Wherever a method is named below, the value is a machine-learned estimate of what it would give, not a calculation or measurement. Some random noise has been added.

Going by ML-HSE06 hybrid DFT, the binding energy Eb (neutral pair from neutral constituents, energy cost of separating the pair) for vanadium at the Si position paired with Co at the Si position in zinc-blende Si0.5Ge0.5 (ordered alloy phase) should be about 1.04 eV.
According to ML-HSE06 hybrid DFT, the E_bind (isolated defects minus complex) for neutral pair from neutral constituents for a nearest-neighbor Cr(Si)–Li(i) pair in zincblende SiGe (ordered alloy) equals 1.3 eV.
With the ML-HSE06 hybrid DFT functional, the E_bind (positive means attraction) for neutral pair from neutral constituents for a substitutional Ba impurity at the Si site next to Cu at an interstitial site (Ba_Si–Cuᵢ) in zincblende Si₀.₅Ge₀.₅ (an ordered alloy) works out to 1.74 eV.
If ML-r2SCAN meta-GGA is used for the Lu/SiGe(001) heterointerface hosting a single W interstitial (remark: an idealized interface), the resulting interface segregation energy is -2.06 eV.
For the interface between Ag(111) and VN(001) (rock salt type) containing Cr at a dose of 8.4e14 cm^-2 (remark: this method has passed no lab check, and failed one on pairs that react), we find the ML-r²SCAN+rVV10 relaxed interfacial work of separation to be 2.9 J m⁻².
Checked the ML-r2SCAN meta-GGA segregation energy (energy change on moving the dopant from inside the semiconductor to its most stable interface site) for one N atom in an interstitial position where Tl (hcp) meets SiGe(001) (remark: an idealized interface) and got about -1.5 eV.
ML-HSE06 hybrid DFT puts the interstitial detachment energy (cost of moving the added interstitial far from the cluster, all species neutral) for the defect in diamond cubic silicon (No. 227) made by adding the Zr_i defect to a monovacancy with four N substituted in its first shell at about 1.1 eV.
For interstitial B next to interstitial Ni in zinc-blende GaSb (F-43m), the ML-HSE06 hybrid DFT binding energy (neutral defects, positive if bound) is 1.5 eV.
Using ML-r²SCAN+rVV10, we find that the relaxed work of separation (impurity left on the energetically preferred surface) for Sr(111)/Ta2C(01-11) (anti-CdI2 type) with Ti at a coverage of 0.56 ML between film and substrate (remark: this method has passed no lab check, and failed one on pairs that react) is 1.75 J m⁻².
Result for the Bi(0001)-on-Ti-terminated Ti2AlN(0001) (211 MAX type) interface carrying Cl at a dose of 2.5e14 cm^-2 (remark: not checked against measurements), ML-r2SCAN meta-GGA level, work of adhesion (energy per area to part the interface into relaxed surfaces, leaving the impurity where the energy is lower): 1.2 J m⁻².
